Surrogate-model predictions

Compound, Method, Remark, Result
I-42d MgGeP2(001) on P-4m2 Si3Ge(210) [diamond structure (310)], ML-estimated r²SCAN+rVV10, -, work of interfacial separation 1.96 J/m^2
Na(110) on Sr-ended SrMoO3(001) (cubic perovskite structure), ML-estimated r²SCAN+rVV10, "this method has passed no lab check, and failed one on pairs that react", work of separation (WoS) 0.55 J/m^2
Ca2Si(001) on a BaMoO4(112) substrate, ML-estimated r²SCAN+rVV10, -, work of interfacial separation 1.1 J/m^2
R-3m Bi(01-12) on P-3m1 Ti2O(01-11), ML-estimated r²SCAN+rVV10, -, work of interfacial separation 1.95 J/m^2
P63/mmc NiAs(10-10) on I4/m Ti5Se4(110), ML-estimated r²SCAN+rVV10, -, work of interfacial separation 0.9 J/m^2
monoclinic HfZrO4(001) [ferroelectric hafnia (100)] on a Ca2Si(001) substrate, ML-estimated r²SCAN+rVV10, -, work of interfacial separation 1.31 J/m^2
Ni2In3(10-10) on a PrB6(111) substrate, ML-estimated r²SCAN+rVV10, -, work of interfacial separation 1.83 J/m^2
Cu(111) on a PtGeSe(010) substrate, ML-estimated r²SCAN+rVV10, this method failed a lab check: work of separation, work of interfacial separation 1.71 J/m^2
P-3m1 Ta2C(0001) on Fd-3m Si(100), ML-estimated r²SCAN+rVV10, this method failed a lab check: work of separation, work of interfacial separation 4.03 J/m^2
Ti3B4(001) on a Xe(110) substrate, ML-estimated r²SCAN+rVV10, this method failed a lab check: work of separation, work of interfacial separation 0.22 J/m^2
Fm-3m NbN(100) on P3121 B2O3(01-11), ML-estimated r²SCAN+rVV10, this method failed a lab check: work of separation, work of interfacial separation 0.57 J/m^2
Pd3B(001) on a Bi3Se4(0001) substrate, ML-estimated r²SCAN+rVV10, -, work of interfacial separation 1.24 J/m^2
Cu2O(111) (cuprite type) covered by Cd(0001), ML-estimated r²SCAN+rVV10, this method failed a lab check: a work of adhesion's change between two substrates, work of separation (WoS) 1.23 J/m^2
CuTe(001) on a RbHoSe2(10-14) substrate, ML-estimated r²SCAN+rVV10, this method failed a lab check: work of separation, work of interfacial separation 0.3 J/m^2
Gd2BiO2(103) on a Rh(110) substrate, ML-estimated r²SCAN+rVV10, -, work of interfacial separation 2.4 J/m^2
P63/mmc NbSe2(0001) on R-3m KNdS2(0001), ML-estimated r²SCAN+rVV10, this method failed a lab check: work of separation, work of interfacial separation 0.36 J/m^2